Estimates, from a fitted model

Ba2SbRhO6 is characterized by a room-temperature ML-estimated hardness of 17.3 GPa.
MgSeO4 (room temperature) — ML-estimated Vickers hardness H_V: 5.4 gigapascals
AlBNb is described by an ML-estimated indentation hardness of 1001 HV.